Crystal & Space group & Functional & Stiffness matrix element C$_{33}$ [GPa] \\
\hline
Lu2OsB6 & Pbam & ML-r2SCAN & 462 \\
Ba$_{2}$Cu$_{2}$SbAs & Pmmm & ML-r2SCAN+rVV10 & 90 \\
Mn$_{2}$Ga$_{3}$CrO$_{8}$ & R-3m & ML-r2SCAN+U & 324 \\
Al3PdAg2In3 & P-62m & ML-r2SCAN & 111 \\
CaZnIn3 & I4mm & ML-r2SCAN & 101 \\
Ag$_{2}$AuCoF$_{6}$ & C2/m & ML-r2SCAN & 92 \\
Cs$_{2}$CeGdS$_{4}$ & P-3m1 & ML-r2SCAN+rVV10 & 75 \\
La$_{2}$Fe$_{3}$NiIn$_{2}$ & P3m1 & ML-r2SCAN & 99 \\
Y$_{3}$Ga$_{4}$Zn$_{2}$ & C2/m & ML-r2SCAN & 147 \\
Ce$_{2}$Pd$_{3}$GaIn$_{4}$ & P-4m2 & ML-r2SCAN & 107 \\
La$_{3}$Pd$_{4}$Al$_{7}$ & C2/m & ML-r2SCAN & 134 \\
Ba$_{13}$MgSn$_{5}$Au$_{5}$ & P-3m1 & ML-r2SCAN & 45 \\
ZrLaGa & P-62m & ML-r2SCAN & 92 \\
GaHf$_{2}$Al$_{3}$ & P6/mmm & ML-r2SCAN & 240 \\
Ga$_{5}$Ni$_{15}$Ru$_{3}$Pt$_{9}$ & Pm & ML-r2SCAN & 333 \\
Zr$_{2}$Co$_{2}$Si & P-3 & ML-r2SCAN & 209 \\